Values estimated by a neural network (not first-principles results):

Crystal  Space group  Method  Minimum principal-axis bare plasma energy ħω_p,min [eV]
rhombohedral Pt3Pd6Ga6In4Ca2  R-3m  ML-DFT-r2SCAN  3.60
tetragonal IrHGa2  P4/mmm  ML-DFT-r2SCAN  6.32
tetragonal Ag2Ni  P4/mmm  ML-DFT-r2SCAN  5.81
orthorhombic CuRuCa  Imma  ML-DFT-r2SCAN  3.15
monoclinic Ir2Cu9Fe8Hf3  C2/m  ML-DFT-r2SCAN  2.54
hexagonal NiInZr12Sb4  P-62m  ML-DFT-r2SCAN  1.41
Ca8Ni2Sn  Imm2  ML-DFT-r2SCAN  1.77
tetragonal Zr4Zn3Ge2Ir2  I4/mcm  ML-DFT-r2SCAN  2.16
monoclinic GaCu6Ti  C2/m  ML-DFT-r2SCAN  2.97
monoclinic Zr2Hf3CaN6  C2/m  ML-DFT-r2SCAN  3.86
trigonal Pt2Ru10Ir6ZnGd2  P-31c  ML-DFT-r2SCAN  2.38
rhombohedral Ni3S2  R32  ML-DFT-r2SCAN  3.18
tetragonal Cu4Zn4Mg  I4/mmm  ML-DFT-r2SCAN  8.52
tetragonal MgAu2Ba2  P4/mbm  ML-DFT-r2SCAN  3.35
orthorhombic Ir5Rh4  Immm  ML-DFT-r2SCAN  8.20
monoclinic Cr16InSi4Ni3N8  Cm  ML-DFT-r2SCAN  0.78
tetragonal PtSc2Si2  P4/mbm  ML-DFT-r2SCAN  1.98
Al4Zn3In2Au4  P4/mmm  ML-DFT-r2SCAN  5.65
Sr2Pt  Pnma  ML-DFT-r2SCAN  1.83
Sc6Mn2AlInPd4  R-3  ML-DFT-r2SCAN  2.29
YSc2Ti4  Immm  ML-DFT-r2SCAN  1.53
tetragonal Zn2FeLa3  P4/mmm  ML-DFT-r2SCAN  2.58
orthorhombic TaPt2Si  Cmcm  ML-DFT-r2SCAN  2.66
tetragonal Ir4Pt3MgSr2  P-4m2  ML-DFT-r2SCAN  1.98
orthorhombic Zn4Au5Hg2  Cccm  ML-DFT-r2SCAN  5.56
orthorhombic Ni4ZrSb2  Cmc2_1  ML-DFT-r2SCAN  1.81
tetragonal Al3Zn4SnSr2  P-4m2  ML-DFT-r2SCAN  4.50
orthorhombic Al3IrY4  Pmm2  ML-DFT-r2SCAN  1.59
rhombohedral Ga3Mg4Ge9P8  R3  ML-DFT-r2SCAN  0.96
orthorhombic Ag5Ni2Al5Y12  Cmmm  ML-DFT-r2SCAN  1.92
hexagonal Rh8Ni2InTa8La3  P6_3/mmc  ML-DFT-r2SCAN  1.90
La2IrAl3  R-3m  ML-DFT-r2SCAN  3.64